| formula | theory | remark | n-type Schottky barrier height [eV] |
|---|---|---|---|
| Ni(100)/PdSe2 monolayer junction | ML-r2SCAN+rVV10 with HSE06 band edges | this method failed a lab check | 1.03 |
| Cr(100)/MoSe2 monolayer junction | ML-r2SCAN+rVV10 with HSE06 band edges | this method failed a lab check | 0.77 |
| Nb(110)/HfS2 monolayer junction | ML-r2SCAN+rVV10 with HSE06 band edges | this method failed a lab check | 0.44 |
| Pd(111)/ZrSe3 monolayer junction | ML-r2SCAN+rVV10 with HSE06 band edges | this method failed a lab check | 0.36 |
| Sb(0001)/SnSe2 monolayer junction | ML-r2SCAN+rVV10 with HSE06 band edges | this method failed a lab check | 0.13 |
| NbSe2/WSSe monolayer (Se side down) junction | ML-r2SCAN+rVV10 with HSE06 band edges | this method failed a lab check | 1.97 |
| ZrN(100)/SnSe2 monolayer junction | ML-r2SCAN+rVV10 with HSE06 band edges | this method failed a lab check | 0.00 |
| WSi2(110)/TiS3 monolayer junction | ML-r2SCAN+rVV10 with HSE06 band edges | this method failed a lab check | 0.14 |
| monolayer ZrSe2 on Cd(0001) | ML-r2SCAN+rVV10 with HSE06 band edges | this method failed a lab check | 0.21 |
| monolayer PdSe2 on Ni(111) | ML-r2SCAN+rVV10 with HSE06 band edges | this method failed a lab check | 1.03 |
| CuZn(110)/GaSe monolayer junction | ML-r2SCAN+rVV10 with HSE06 band edges | this method failed a lab check | 0.97 |
| Ni(100)/HfS2 monolayer junction | ML-r2SCAN+rVV10 with HSE06 band edges | this method failed a lab check | 0.43 |